Estimated by a model fitted to DFT

Q: What does ML-r²SCAN give for boron-vacancy-assisted migration of boron-site molybdenum in zinc blende boron arsenide (q = -2)?
A: The migration barrier is 3.64 eV.

Task: estimate the surrogate HSE06 result for the carbon-strontium pair (C_O–Sr_Si) in low quartz (silica).
Answer: binding energy Eb for C_O²⁺ + Sr_Si⁰ → (C_O–Sr_Si)²⁺ (energy released on pairing) 7.36 eV

Q: What does ML-HSE06 give for the boron-nitrogen pair (B_Ga–N_O) in IGZO in P2/m (an ordered alloy)?
A: The binding energy Eb for Fermi energy at the valence band edge (energy released on pairing) is 1.41 eV.

Task: estimate the surrogate HSE06 result for the iron-lithium pair (Feᵢ–Liᵢ) in monoclinic hafnia in P2₁/c (remark: shallow levels aren't counted).
Answer: Ec − ε(3+/2+) 3.48 eV

Q: What does estimated HSE06 give for the beryllium-gallium pair (Be_La–Ga_La) in hexagonal lanthana?
A: The binding energy Eb for Be_La⁻ + Ga_La²⁻ → (Be_La–Ga_La)³⁻ (energy released on pairing) is 0.25 eV.

Q: What does estimated HSE06 give for interstitial Co next to interstitial H in MgO in Fm-3m (remark: shallow levels aren't counted)?
A: The ε(-/2-) − Ev is 6.5 eV.

Task: estimate the ML-estimated HSE06 result for the beryllium-sodium pair (Be_La–Na_Al) in rhombohedral LAO in R-3c.
Answer: binding energy Eb for Be_La⁻ + Na_Al²⁻ → (Be_La–Na_Al)³⁻ (energy released on pairing) 0.34 eV

Task: estimate the surrogate HSE06 result for the platinum-scandium pair (Pt_Si–Sc_Si) in silicon.
Answer: binding energy Eb for Pt_Si⁰ + Sc_Si⁻ → (Pt_Si–Sc_Si)⁻ (energy released on pairing) 0.88 eV

Task: estimate the ML-predicted HSE06 result for the barium-gallium pair (Ba_Si–Ga_Si) in beta-silicon nitride.
Answer: binding energy Eb for Ba_Si²⁻ + Ga_Si⁻ → (Ba_Si–Ga_Si)³⁻ (energy released on pairing) -1.12 eV

Q: What does ML-predicted r²SCAN give for interstitial hafnium (Hfᵢ) diffusion in gallium arsenide (q = +1)?
A: The migration barrier is 1.78 eV.

Q: What does ML-estimated HSE06 give for the gallium-zirconium pair (Ga_O–Zr_Al) in θ-aluminum oxide in C2/m (remark: shallow levels aren't counted)?
A: The ε(-/2-) − Ev is 6.03 eV.

Task: estimate the ML-estimated HSE06 result for the lanthanum-yttrium pair (La_In–Y_In) in indium phosphide.
Answer: binding energy Eb for neutral defects (energy released on pairing) -0.04 eV